A fitted model's guesses for known or invented materials (not first-principles results)

[ML-r²SCAN+rVV10 with HSE06 band edges] Cr2O3(0001) with a Cs2PtC2(10-10) overlayer: VBO (Cs2PtC2 − Cr2O3) = 2.33 eV
[ML-r²SCAN+rVV10 with HSE06 band edges] Pna21 BiInO3(010) on Fd-3m Si(110): VBO (BiInO3 − Si) = -1.94 eV
[ML-r²SCAN+rVV10 with HSE06 band edges] Bi2Al4O9(010) with a CuScO2(10-10) overlayer: VBO (CuScO2 − Bi2Al4O9) = 1.39 eV
[ML-r²SCAN+rVV10 with HSE06 band edges] ferroelectric orthorhombic HfO2(100) with a BaCu2S2(001) overlayer: VBO (BaCu2S2 − HfO2) = 3.70 eV
[ML-r²SCAN+rVV10 with HSE06 band edges] Pnma Ba3GeO(010) on I-42d CuGaS2(101), fit 2: VBO (Ba3GeO − CuGaS2) = 1.45 eV
[ML-r²SCAN+rVV10 with HSE06 band edges] Fm-3m NaBr(110) on Cc Cu2SiS3(010): VBO (NaBr − Cu2SiS3) = -2.34 eV
[ML-r²SCAN+rVV10 with HSE06 band edges] Ca4Sb2O(001) with a NaHF2(01-12) overlayer: VBO (NaHF2 − Ca4Sb2O) = -7.23 eV
[ML-r²SCAN+rVV10 with HSE06 band edges] CuAlS2(110) with a ZnGa2S4(100) overlayer: VBO (ZnGa2S4 − CuAlS2) = -1.33 eV